Estimates for ideal, clean interfaces

Formula  Functional  Remark  Ideal work of separation [J/m2]
LiTl(110)/Pd2B(010) interface  estimated r²SCAN+rVV10  -  2
Ti3AlN(110)/ZrOS(110) interface  estimated r²SCAN+rVV10  this method failed a lab check: work of separation  2.9